Approximate values from a learned model for real and hypothetical materials (not calculations)

[ML-DFT-r2SCAN] tetragonal Ti2Hg2In (P4/m, #83): stiffness matrix element C13 = 70 GPa
[ML-r²SCAN+rVV10] K2PuBr2F4 (C2/m): conduction-band density-of-states effective mass = 21.0 m₀
[ML-r²SCAN+rVV10] Y8PTe4S3 (R-3m): σ_abs/V for a small spherical nanoparticle in water at λ = 700–1350 nm = 9.8 μm²/μm³
[ML-DFT-r2SCAN] tetragonal Mg3Ti3V4GaAu3 (I-4m2, #119): stiffness matrix element C44 = 73.3 GPa